Approximate values from a learned model for possibly hypothetical materials (not calculations)

[ML-DFT (r2SCAN)] orthorhombic SrCaZn2Ga3Ag2Sn3 [Pmmn, orthorhombic]: ρ0λ product = 25 ×10⁻¹⁶ Ω m²